Approximate values: calculated results with some random noise added.

[approximate HSE06 (VASP, unrelaxed)] The E_seg relative to the bulk for Ga for Si in plane 3 (site 2, with 1 Ge and 3 Si as neighbours) at a contact of amorphous Ti0.33(Si,Ge)0.67 on Si0.5Ge0.5, sample 4 is -0.9 eV.
As for sample 8 of the Si/amorphous Ti₀.₅₀Si₀.₅₀ junction with Si replaced by Se at site 13 of the film (neighbour shell of 6 Ti and 1 Si), the E_seg relative to the bulk with approximate HSE06+SOC comes out at -1.9 eV.
What does approximate r2SCAN (VASP, relaxed) give for the E_seg relative to the bulk of S_Ge at the a-Ti₀.₅₀(Si,Ge)0.50/Si₀.₅Ge₀.₅ interface (wide sample 5, plane 2, site 3, neighbors: 1 Ti, 3 Ge, 1 Si)? about -1.2 eV.
As for the B-doped a-Ti₀.₅₀(Si,Ge)0.50/Si₀.₅Ge₀.₅ contact stack (wide sample 9, dopant occupying Ge site 5 in the film, next to 2 Ti, 2 Ge and 2 Si), the E_seg relative to the bulk with approximate r2SCAN (VASP, relaxed, force limit: 0.01) comes out at about -0.08 eV.
The approximate HSE06+SOC data give the E_seg relative to the bulk for As for Ge in the film (site 2, with 4 Ti, 1 Ge and 1 Si as neighbours) at a contact of amorphous Ti0.62(Si,Ge)0.38 on Si0.5Ge0.5, sample 2 as -1.23 eV.
